Machine-learning estimates, not calculations

Compound  Method  Remark  Work of separation W_sep [J m⁻²]
Fm-3m PbS(111) on I41/amd ThCl4(100)  ML-predicted r²SCAN+rVV10  -  0.22
P63/mmc Sm(0001) on P42/mnm CoGa3(100)  ML-predicted r²SCAN+rVV10  -  2.91
ZrTe2(0001) (P-3m1) on TaNi2(110) (I4/mmm)  ML-predicted r²SCAN+rVV10  -  1.57
ZrW2(110) (Fd-3m) on RbCl(110) (Fm-3m)  ML-predicted r²SCAN+rVV10  this method failed a lab check: work of separation  0.75
TiGa3(001) (I4/mmm) on Bi2TeO5(100) (Aem2)  ML-predicted r²SCAN+rVV10  this method failed a lab check: work of separation  1.19
TaP(001) (I41md) on MgO(100) (Fm-3m)  ML-predicted r²SCAN+rVV10  this method failed a lab check: work of separation  1.16
Ir(110) (Fm-3m) on Y2BiO2(101) (I4/mmm)  ML-predicted r²SCAN+rVV10  -  2.62
Fm-3m TiN(100) on P-6m2 MoC(10-10)  ML-predicted r²SCAN+rVV10  -  2.23
Rh(111) (Fm-3m) on Ca3SnO(100) (Pm-3m)  ML-predicted r²SCAN+rVV10  this method failed a lab check: work of separation  1.5
Fddd TiSi2(010) on P4/mmm CuAu(110)  ML-predicted r²SCAN+rVV10  -  2.74
I4/mcm W5Si3(100) on P-421m BaS3(001)  ML-predicted r²SCAN+rVV10  this method failed a lab check: work of separation  1.94
SrZnO2(001) (Pnma) on BaNiF6(11-20) (R-3m)  ML-predicted r²SCAN+rVV10  -  1.57